Crystal; Space group; System; Method; Remark; Result
O4TiV(0 1 0); Pmn21; -; ML-r2SCAN meta-GGA; -; specific surface energy 0.68 J/m^2
LaScO3/LaSc0.25In0.75O3 on BaTiO3(001); -; -; an ML model of a dielectric-dependent hybrid with spin–orbit coupling; this method failed a lab check; CBM of the second layer relative to the first layer -0.55 eV
F4SnV; Cmmm; -; ML-r2SCAN+U and HSE06; -; static dielectric constant ε_0 19.7
Fe4MgTa; P-1; -; ML-r2SCAN meta-GGA; -; plasma energy 2.79 eV
single-layer MoS2–Ta0.6Ti0.4O2.3 interface; -; -; ML-r2SCAN with hybrid band edges; "a learned potential made the glass; this method failed a lab check"; conduction band offset (insulator minus the semiconductor) 0.84 eV
bilayer InOCl; -; -; ML-r2SCAN+rVV10; this method failed a lab check; work of adhesion (W_ad) 0.211 J/m^2
Eu3La3Pd2(10-10); P-62m; -; ML-r2SCAN meta-GGA; -; work function 2.66 eV
amorphous Al5Ba20Co75; -; -; ML-r2SCAN meta-GGA; a learned potential made the glass; ρ 6.47 g/cm^3
MgWO4(110) on top of cubic C(100), fit 3; -; -; ML-r2SCAN+rVV10 with HSE06 band edges; -; VBM of the film relative to the substrate -2.81 eV
Rb12SSe2Te3; P4/mmm; -; ML-HSE06 hybrid DFT; -; electronic contribution to the dielectric constant 3.28
Sb2Te5V3; I-43m; -; ML-r2SCAN, quasi-harmonic to first order; -; direction-averaged linear expansion coefficient α_L(300 K) computed with the r2SCAN functional 10.6 10⁻⁶/K
Mg2SnS4; Pnma; (100) surface; ML-r2SCAN meta-GGA; -; E_vac − E_VBM 6.92 eV
F9Ge2Ti(0 0 1); P-1; from the bulk band edges; ML-r2SCAN meta-GGA; -; E_vac − E_VBM 8.28 eV
CaMo3Se4; P-1; -; ML-r2SCAN+rVV10; -; estimated energy band gap 1.13 eV
LaAgTa2O7; Imma; (101) surface; ML-r2SCAN+U; -; specific surface energy 1.18 J/m^2
GaN–Ti0.8Sr0.2O1.8 interface; -; -; ML-r2SCAN with hybrid band edges; "a learned potential made the glass; this method failed a lab check"; conduction band offset (insulator minus the semiconductor) 0.96 eV
Mo3Ge2; P4/mbm; -; ML-r2SCAN meta-GGA; -; estimated energy band gap 0.00 eV
AgGaSSe; Cc; -; ML-r2SCAN and r2SCAN+rVV10; -; static dielectric constant ε_0 9.7
MgPd5Zn6(0 1 1); Immm; -; ML-r2SCAN meta-GGA; -; work function 4.08 eV
NaKP3; Fmmm; -; ML-r2SCAN+rVV10; -; effective mass of a hole (m*_h) 0.60 m0
H10Pb4Sr; P1; -; ML-r2SCAN meta-GGA; -; B_0 20.6 GPa
GaNPtSr2; P4/mmm; -; ML-HSE06 hybrid DFT; -; estimated energy band gap 0.00 eV
Np5SSb3(10-10); P63/mcm; -; ML-r2SCAN+rVV10; -; work function 4.06 eV
amorphous Sr0.3Si0.25Hf0.24P0.21O1.805; -; -; ML-r2SCAN with HSE06's shift; "a learned potential made the glass; this method failed a lab check"; estimated Tauc optical gap 6.27 eV